Calculated results with some random noise added

{"compound": "GaP", "system": "pair made of N at the P position and Si at the Ga position", "method": "approximate HSE06", "pairing energy ((N(P)-Si(Ga))⁻¹ formed from N(P)⁰ + Si(Ga)⁺¹ + 2 e⁻, > 0 is attractive) [eV]": 0.84}